Learned estimates of DFT results for real and hypothetical materials

Compound	Symmetry	Case	Method	Remark	Result
a-Si–B–O–N (32.8 at.% Si, 2.9 at.% B, 53.4 at.% O and 10.9 at.% N)	-	-	ML-r2SCAN+rVV10	a learned potential made the glass	elastic modulus (E) 85 GPa
RhRu6AlNd3O17	R3m	(0001)-oriented surface	ML-DFT-r2SCAN	-	F adsorption energy (r2SCAN) -1.17 eV
Zn5Ce6Si	Cmmm	-	ML-DFT-r2SCAN	-	estimated E_gap 0.00 eV
NdGe3Fe4O12	R3	(10-17)-oriented surface	ML-r2SCAN+U	4f levels left out	ionisation energy 4.90 eV
a-SiP (atomic ratio Si:P = 91:9, mass density 2.429 g cm⁻³)	-	-	ML-r2SCAN+rVV10	a learned potential made the glass	formation energy E_f 0.21 eV atom⁻¹
SnGa4Sb2Te	I-4	(132)-oriented surface	ML-r2SCAN+rVV10	-	specific surface energy 0.69 J m⁻²
Ti5C4H	I4/m	neutral vacant Ti site, Ti-rich	ML-DFT-r2SCAN	-	E_f 5.58 eV
Nb3Si on amorphous HfSiO4	-	-	ML-DFT-r2SCAN	a learned potential made the glass	work of adhesion Wad for rigid separation 1.56 J m⁻²
crystalline ReRu–SiO2 interface	-	-	ML-DFT-r2SCAN	a learned potential made the glass	work of adhesion Wad for rigid separation 0.87 J m⁻²
Zr2LaN3	P-1	-	ML-DFT-r2SCAN	-	shear modulus G 117 GPa
Be2CuPd4	I4/mmm	-	ML-DFT-r2SCAN	-	shear modulus G 65 GPa
NaP	P2_12_12_1	O-for-P substitution	ML-r2SCAN with HSE06 band edges	further charges may be stable	trap level Et − Ev (+1/0) 0.35 eV
InCoLa3Se7	P6_3	-	ML-DFT-r2SCAN	-	electron effective mass m* 10.8 m_e
InAlSb (In fraction 0.625)/Al0.4375Ga0.5625As0.125Sb0.875 (substrate: InSb(110))	-	-	ML-HSE06 + SOC	this method failed a lab check	Ec(Al0.4375Ga0.5625As0.125Sb0.875) - Ec(In0.625Al0.375Sb) -0.30 eV
InGaSb (In fraction 0.3125)/In0.875Ga0.125As0.4375P0.5625 (substrate: InP(110))	-	-	ML-HSE06 + SOC	this method failed a lab check	Ev(In0.3125Ga0.6875Sb) - Ev(In0.875Ga0.125As0.4375P0.5625) 1.20 eV
Sr5Si3 on O-terminated diamond(001)	-	-	ML-r2SCAN with HSE06 band edges	this method failed a lab check	electron barrier height 3.40 eV
GdY4Al12B4Ir5	R3m	(11-20)-oriented surface	ML-DFT-r2SCAN	-	specific surface energy 1.77 J m⁻²
BiGa2Mg4	I-4m2	-	ML-r2SCAN+rVV10	-	shear modulus G 19.0 GPa
Hf3PN6	Cmc2_1	(130)-oriented surface	ML-RPBE	-	energy of hydrogen adsorption with the revised Perdew–Burke–Ernzerhof (RPBE) functional -1.28 eV
WV2Al2S3O16	I4/mcm	-	ML-r2SCANh	-	formation energy -2.09 eV atom⁻¹
Ba16Ag15Sb15AuH	Amm2	-	ML-HSEsol	-	estimated E_gap 0.29 eV
a-Hf–In–Si–O–N (21.9 at.% Hf, 14.2 at.% In, 4.5 at.% Si, 30.3 at.% O and 29.1 at.% N)	-	-	ML-r2SCAN+rVV10	a learned potential made the glass	density 8.27 g cm⁻³
amorphous Ge24Te24As20Se32	-	-	ML-r2SCAN+rVV10	a learned potential made the glass	elastic modulus (E) 19.7 GPa
W7Ta17Mg8	Fm-3m	-	ML-DFT-r2SCAN	-	estimated E_gap 0.00 eV
Ni7Tb14Sr11Se35S3	P2_1/c	-	ML-DFT-r2SCAN	-	formation energy -1.91 eV atom⁻¹
TlRb2CsAt4	P4/mmm	(101)-oriented surface	ML-r2SCAN+rVV10	-	specific surface energy 0.20 J m⁻²
CdHg4Dy3	P4/mmm	-	ML-r2SCAN+rVV10	4f levels left out	estimated E_gap 0.00 eV
Zn3H20C3N4F8	I2_12_12_1	-	ML-DFT-HSE06	-	high-frequency dielectric constant 2.13
CoMn4As4	P-3m1	-	ML-DFT-r2SCAN	-	estimated E_gap 0.00 eV
Bi2Mg2Sr	P-3m1	vacant Sr site	ML-r2SCAN+rVV10 with HSE06 band edges	further charges may be stable	trap level Et − Ev (0/-1) 0.01 eV
LuSr2O4	I4/mmm	-	ML-DFT-r2SCAN	-	formation energy -3.01 eV atom⁻¹
Pnnm CrB4(101) on Pnma Cs2S(001)	-	-	ML-r2SCAN+rVV10 with HSE06 band edges	this method failed a lab check	electron barrier height 1.94 eV